# Machine-learning estimates for materials that may not exist (not calculations)

1. monoclinic Hf$_6$PtC$_4$ (C2/m): ML-r2SCAN+rVV10 formation energy from the elements -1.0 eV per atom
2. RaSb2O6 (Pbam), O migration by the vacancy mechanism, charge: -2, path: the easiest: ML-HSE06 on a learned potential's paths E$_m$ 0.8 eV
3. amorphous Si19Te16Sb6S59: ML-r2SCAN+D3 (remark: a learned potential made the glass) estimated bandgap without tail states 1.9 eV
4. Bi$_2$Te$_2$Se (0001) (R$\bar{3}$m) covered by ZrNi$_3$ (0001) (P6$_3$/mmc): ML-r2SCAN+rVV10 (remark: this method failed a lab check) work of separation 1.5 J/m²